# Estimates from a network trained on simulations for known or invented materials

[an ML model of the study of adsorption in HSE06 (starting from r2SCAN's structures)] (10-11) Ni5Te surface in P-62m, no. 189: NH3 adsorption energy (HSE06) = -0.77 eV
[ML-r2SCAN+rVV10] amorphous La48Ta34Te14Nb4 oxide (remark: a learned potential made the glass): density = 6.71 g/cc
[ML-r²SCAN] a-SiO2/a-HfO2 interface with Ga–Mo oxide interlayer (cation ratio 50:50) (remark: a learned potential made the glass; this method failed a lab check; the HfO2 is largely crystalline): change in threshold voltage = -0.018 V
[ML-r²SCAN] (1 1 0) LaCu surface in Cmcm, no. 63: work function φ = 2.51 eV
[ML-r2SCAN+rVV10] Li2ThTe3 in P21/m, no. 11: m_e* = 0.78 m_0
[ML-r²SCAN] amorphous Si93Ga7 oxynitride with 37% N (remark: a learned potential made the glass): predicted E_gap (incl. tail states) = 3.49 eV
[ML-r2SCAN+rVV10] CsGaSe2 in C2/c, no. 15, evaluated at temperature T = 300 K: k_L (no isotope scattering) = 0.97 W/m-K
[ML-r²SCAN] crystalline WAlC2 on amorphous HfSiO4 (remark: a learned potential made the glass): rigid work of separation = 1.29 J/m^2